# Output of a DFT surrogate for known or invented materials

MgNi9Al2 (P4/mmm) | ML-DFT (r2SCAN) | lateral contraction ratio ν 0.285
triclinic SrCrMoO6 (P1, #1) | ML-r2SCAN+U | vib. free energy (200 K) 57.4 meV atom⁻¹
silicon tungsten oxynitride glass (W/(Si+W) = 0.22, N/(N+O) = 0.67) | ML-r2SCAN+rVV10 (remark: a learned potential made the glass) | average bond distance 1.825 angstrom
monoclinic CsRbO (C2/m, #12) | ML-r2SCAN+rVV10 | predicted smallest same-k valence-to-conduction gap with SOC 1.79 eV
hexagonal Ti4SiC3 (P63/mmc, #194) | ML-DFT (r2SCAN) | −Re(ε)/Im(ε) at a wavelength of 633 nm 0.00
ZrFeO3 (R-3) | ML-r2SCAN+rVV10 shifted to the HSE06 gap | refractive index nc at 589 nm 2.14
rhombohedral Sc8CAs3Te3 (R-3m, #166) | ML-r2SCAN+rVV10 | interband imaginary permittivity ε″ at 1.25 eV 6.6
tetragonal ordered Hg0.25Cd0.5Zn0.25Se (I-4, #82) | ML-r2SCAN+rVV10 | predicted min. direct gap 0.69 eV
monoclinic ordered Cs0.8K1.2HgCl4 (C2/m, #12) | ML-r2SCAN shifted to the HSE06 gap | predicted absorption onset energy minus bandgap 0.332 eV
tetragonal Nb2Si2Ag3SeS8 (I4/mcm, #140) | ML-r2SCAN+rVV10 | stiffness coefficient c13 26 GPa
Al2GeS4(SH)2 (C2/c) | ML-r2SCAN with spin–orbit coupling | SOC-induced spin-splitting parameter α (conduction band) 0.0000 eV Å
monoclinic potassium germyl (P21/m, #11) | ML-r2SCAN with spin–orbit coupling | Eg (r2SCAN+SOC) 2.76 eV